Machine-learning estimates, not calculations

Formula & Method & W$_{sep}$ [J m-2] \\
\hline
PmPo(100)/TiAl$_{3}$(101) interface & estimated r2SCAN+rVV10 & 1.63 \\